Output of a DFT surrogate for materials that may not exist:

* orthorhombic Ba3Ga2N4 in Pnna, for T = 300 K: ML-r²SCAN κ_L (isotopically pure) 1.9 W/(m K)
* monoclinic La2O3 in P2_1/c, O-site vacancy, at the defect's most favorable μ limit: ML-r2SCAN with HSE06 band edges (remark: further charges may be stable) energy of defect formation with the Fermi level at the gap centre -1.8 eV